Estimates for ideal, clean interfaces

- Fm-3m Au(111) on Pm-3m TlBr(110): estimated r²SCAN+rVV10 (remark: this method failed a lab check: work of separation) W_sep 0.67 J/m2